Machine-learning estimates, not calculations

According to estimated HSE06, interstitially diffusing Bi with charge +1 in orthorhombic Si2N2O has a migration barrier of 0.93 eV. According to ML-predicted HSE06, the La_Y-V_Y pair with charge -3 in YOF (R-3m) (rhombohedral) has a diffusion barrier of 3.13 eV.